Surrogate-model predictions

Within ML-hybrid DFT (HSE06), a Li-for-Cu substitution paired with Co in an interstitial position in cubic cuprous oxide (Cu2O) (space group No. 224) is found to have a pair binding energy (p-type limit, EF = Ev, isolated defects minus complex) of 0.39 eV.

A Cu-for-In substitution paired with a Hf-for-In substitution in c-indium oxide was studied in ML-hybrid DFT (HSE06), where its pair binding energy ((Cu_In–Hf_In)^{0} formed from Cu_In^{-1} + Hf_In^{+1}, isolated defects minus complex) equals 0.56 eV.

Within surrogate hybrid DFT (HSE06), a Mo-for-Ga substitution paired with a missing O atom in beta-gallium oxide (space group No. 12) is found to have a pair binding energy ((Mo_Ga–v_O)^{+4} formed from Mo_Ga^{+2} + v_O^{+2}, isolated defects minus complex) of -1.22 eV.

A N-for-O substitution paired with the O self-interstitial in wurtzite beryllium oxide (space group No. 186) was studied in ML-estimated hybrid DFT (HSE06), where its pair binding energy ((N_O–O_i)^{+1} formed from N_O^{+1} + O_i^{0}, isolated defects minus complex) equals 2.54 eV.